Learned estimates of DFT results:

With ML-r²SCAN, we obtain for SPd5Ga2 (space group #139) a Young's modulus of 108 GPa.
With ML-r²SCAN, we obtain for HfTi4Ta (space group #12) a permittivity at 633 nm (ε2) of 19.7.